Estimates for ideal, clean interfaces

| Crystal | Method | Remark | Interfacial work of separation [J/m²] |
|---|---|---|---|
| AlB2-type YSi2(11-20)/ZnSe(111)B interface | estimated r²SCAN+rVV10 | this method failed a lab check: work of separation | 1.19 |
| WB(001)/Cu15Si4(100) interface | estimated r²SCAN+rVV10 | - | 3.62 |
| Rb2S3(100)/ZnTe(110) interface | estimated r²SCAN+rVV10 | - | 0.57 |
| TaAs2(20-1)/PtSn2(111) interface | estimated r²SCAN+rVV10 | - | 1.23 |
| Fm-3m CoSi2(111) on Fm-3m DyH2(111) | estimated r²SCAN+rVV10 | - | 2.92 |
| Fe(110)/ZrC(110) stack | estimated r²SCAN+rVV10 | this method has passed no lab check, and failed one on pairs that react | 4.54 |
| TmIn3(110)/AgAlTe2(101) interface | estimated r²SCAN+rVV10 | this method failed a lab check: work of separation | 1.2 |
| RuSe2(100)/Pb2ZrTiO6(110) [perovskite (100)] interface | estimated r²SCAN+rVV10 | - | 0.79 |
| ZrAl3(001)/CoGa3(100) interface | estimated r²SCAN+rVV10 | - | 2.78 |
| Al(111)/YSi(010) stack | estimated r²SCAN+rVV10 | this method has passed no lab check, and failed one on pairs that react | 1.8 |
| TiN(001)/RuO2(101) stack | estimated r²SCAN+rVV10 | this method has passed no lab check, and failed one on pairs that react | 2.51 |
| CuAu(101)/Ca-terminated CaSnO3(010) stack | estimated r²SCAN+rVV10 | this method failed a lab check: a work of adhesion's change between two substrates | 0.93 |
| MoP(10-11)/MoSe2(0001) interface | estimated r²SCAN+rVV10 | this method failed a lab check: work of separation | 0.93 |
| R-3m MoB2(10-11) on Pm-3m LaPd3(100) | estimated r²SCAN+rVV10 | - | 3.64 |
| Pd3Te2(010)/TiSe(10-10) interface | estimated r²SCAN+rVV10 | - | 1.45 |
| ZrB12(111)/PbSb2O6(11-20) interface | estimated r²SCAN+rVV10 | this method failed a lab check: work of separation | 3.14 |
| Cmme Pb2OClF(001) on P42/mnm TiO2(110) | estimated r²SCAN+rVV10 | - | 0.77 |
| Nb2GaC(0001)/CaMoO4(001) interface | estimated r²SCAN+rVV10 | this method failed a lab check: work of separation | 2.66 |
| Ni3Si(111)/Ti3O(0001) interface | estimated r²SCAN+rVV10 | - | 5.33 |
| Li(110)/KCl(110) stack | estimated r²SCAN+rVV10 | this method failed a lab check: a work of adhesion's change between two substrates | 0.43 |
| δ-NbN(100)/c-BN(100) interface | estimated r²SCAN+rVV10 | this method failed a lab check: work of separation | 2.83 |
| YIr2(110)/NiSb(0001) interface | estimated r²SCAN+rVV10 | - | 3.78 |
| Ti3SiC2(0001)/ThIr5(10-10) interface | estimated r²SCAN+rVV10 | - | 5.69 |
| NbSe3(10-1)/Be(0001) interface | estimated r²SCAN+rVV10 | - | 0.3 |